{"formula": "BaCu2O2(100)/CuBS2(101) junction", "xc": "ML-r2SCAN+rVV10 with HSE06 band edges", "barrier height for holes going from BaCu2O2 to CuBS2 [eV]": -0.01}
{"formula": "SnSb2Te4(0001)/AlNbO4(110) junction", "xc": "ML-r2SCAN+rVV10 with HSE06 band edges", "barrier height for holes going from SnSb2Te4 to AlNbO4 [eV]": 3.18}
{"formula": "BAs(110)/MgB9N(10-11) junction", "xc": "ML-r2SCAN+rVV10 with HSE06 band edges", "barrier height for holes going from BAs to MgB9N [eV]": 0.67}
{"formula": "InGaP2(100) [zincblende (110)]/NiTiO3(0001) junction", "xc": "ML-r2SCAN+rVV10 with HSE06 band edges", "barrier height for holes going from InGaP2 to NiTiO3 [eV]": 1.90}
{"formula": "Pm-3m ScF3(100) on Pnnm RuAs2(010), fit 2", "xc": "ML-r2SCAN+rVV10 with HSE06 band edges", "barrier height for holes going from ScF3 to RuAs2 [eV]": -5.48}
{"formula": "Fddd BaAu2P4(001) on R-3m RbSmS2(0001)", "xc": "ML-r2SCAN+rVV10 with HSE06 band edges", "remark": "4f levels left out", "barrier height for holes going from BaAu2P4 to RbSmS2 [eV]": 0.10}
{"formula": "MgTe(10-10)/AlN(10-10) junction", "xc": "ML-r2SCAN+rVV10 with HSE06 band edges", "barrier height for holes going from MgTe to AlN [eV]": 1.60}
{"formula": "NaI(100)/TiNb3O6(10-11) junction", "xc": "ML-r2SCAN+rVV10 with HSE06 band edges", "barrier height for holes going from NaI to TiNb3O6 [eV]": -1.41}
{"formula": "P21/c La2SiO5(100) on Fd-3m Si(100), fit 3", "xc": "ML-r2SCAN+rVV10 with HSE06 band edges", "barrier height for holes going from La2SiO5 to Si [eV]": -3.49}
{"formula": "TiO2(101) [P42/mnm]/InP(111)B junction", "xc": "ML-r2SCAN+rVV10 with HSE06 band edges", "barrier height for holes going from TiO2 to InP [eV]": -2.22}
{"formula": "PbF2(111)/KH(100) junction, coincidence cell 2", "xc": "ML-r2SCAN+rVV10 with HSE06 band edges", "barrier height for holes going from PbF2 to KH [eV]": -1.97}
{"formula": "AgInO2(01-12)/CuGaSe2(110) junction", "xc": "ML-r2SCAN+rVV10 with HSE06 band edges", "barrier height for holes going from AgInO2 to CuGaSe2 [eV]": -1.12}
{"formula": "Te(10-10)/SnSe(100) [Pnma] junction", "xc": "ML-r2SCAN+rVV10 with HSE06 band edges", "barrier height for holes going from Te to SnSe [eV]": 0.13}
{"formula": "Ga7Te10(01-12)/TiO2(110) [P42/mnm] junction", "xc": "ML-r2SCAN+rVV10 with HSE06 band edges", "barrier height for holes going from Ga7Te10 to TiO2 [eV]": 2.67}
{"formula": "KLaTe2(0001)/PbTe(100) junction", "xc": "ML-r2SCAN+rVV10 with HSE06 band edges", "barrier height for holes going from KLaTe2 to PbTe [eV]": 1.04}
{"formula": "Bi4O7(010)/AgCl(100) junction", "xc": "ML-r2SCAN+rVV10 with HSE06 band edges", "barrier height for holes going from Bi4O7 to AgCl [eV]": -0.52}